compound	space group	case	theory	result
Y2TiO2N2	R3m, #160	temperature: 300	ML-r2SCAN meta-GGA	κ_L (avg., isotopically pure, 300 K, r2SCAN-BTE) 5.7 W/(m·K)
CuMgScO3	Cm, #8	-	ML-r²SCAN+rVV10	G-modulus 57 GPa
Cr2AlS	P63/mmc	(10-10) surface	ML-RPBE	ΔE_N (RPBE) -0.84 eV
Ag2Hg2SiSeS4	Cm, #8	-	ML-SCAN	predicted E_g 0.59 eV
YAsO3	R-3, #148	-	ML-r²SCAN+rVV10	electron effective mass 1.34 m_e
RaPd6Ga4	P-6m2	(21-30) surface	ML-r2SCAN meta-GGA	work function Φ 3.55 eV
Ta3Sn2(011) surface	Cmm2, #35	-	ML-r²SCAN+rVV10	work function Φ 4.41 eV
CsSrI3	R3m	-	ML-r2SCAN meta-GGA	G-modulus 5.0 GPa